Surrogate-model predictions

formula; symmetry; system; theory; remark; result
4H-SiC; P63mc; nearest-neighbor pair of a Mn_i interstitial and zinc replacing a carbon atom; ML-estimated HSE06; -; energy lowering upon pairing, Zn_C(-1) + Mn_i(+1) → Zn_C–Mn_i(0) 2.48 eV
β-Ga2O3; -; Mo occupying one Ga site in the first coordination shell of Nb at a site normally held by Ga; estimated HSE06; shallow levels aren't counted; thermodynamic charge transition level (+1/0) from the valence band 3.65 eV
C; -; Hf(i) in the +4 charge state, diamond-cubic; surrogate r2SCAN; -; migration energy 2.61 eV
monoclinic ZrO2; -; complex of indium at a zirconium site and lithium substituting for zirconium; surrogate HSE06; shallow levels aren't counted; position of the -2/-4 level above the VBM 2.06 eV
zinc-blende GaAs; -; nearest-neighbor pair of an extra, interstitial C atom and Sc substituting for Ga; ML-predicted HSE06; -; binding energy of the complex formed via Sc_Ga(0) + C_i(0) → Sc_Ga–C_i(0) 0.39 eV
hexagonal BN; -; F_N substitutional defect with F on the N sublattice as its nearest neighbour; surrogate HSE06; -; binding energy (positive if they attract) (between neutral defects) 1.54 eV
w-AlN; -; As_N-Ti_Al complex; ML-predicted HSE06; -; energy gain upon As_N(+2) + Ti_Al(+1) → As_N–Ti_Al(+3) -0.63 eV
Ge-I; -; Nb_Ge-Sb_Ge complex; ML-estimated HSE06; -; binding energy of the +2 complex -0.13 eV
θ-Al2O3; C2/m; P_O substitution beside a cadmium atom occupying an aluminum site; estimated HSE06; -; reaction energy gain for Cd_Al(-1) + P_O(+1) → Cd_Al–P_O(0) 1.01 eV
HfO2; Pca21; extra Fe atom between lattice sites adjacent to the C-on-O substitution; ML-HSE06; shallow levels aren't counted; transition level for +4/+2 relative to the VBM 2.52 eV
rhombohedral LaAlO3; -; interstitial Pd atoms [+4]; ML-estimated r2SCAN; -; rate-limiting migration barrier 2.18 eV
2H-MoS2; -; Be_Mo-Ni_i complex; estimated HSE06; -; charge-conserving binding energy for Be_Mo(-2) + Ni_i(0) → Be_Mo–Ni_i(-2) 1.55 eV
Hf0.5Zr0.5O2 in hafnia's polar orthorhombic form, with Hf and Zr in alternate (001) planes; -; Y_Zr substitution next to a missing hafnium atom; ML-estimated HSE06; shallow levels aren't counted; thermodynamic -2/-3 level above the valence band 1.96 eV
cubic Y2O3; Ia-3; Ga on Y's site next to interstitial vanadium (V, which isn't a vacancy); ML-predicted HSE; shallow levels aren't counted; ε(-1/-2) − E_v 5.31 eV
2H-WS2; P63/mmc; In on W's site next to P on S's site; estimated HSE06; shallow levels aren't counted; energy of the -2/-3 transition above the valence band top 1.27 eV
hexagonal La2O3; -; nearest-neighbor pair of silicon replacing a lanthanum atom and a Re_La substitution; ML-HSE06; shallow levels aren't counted; transition level above valence band (+2/+1) 3.72 eV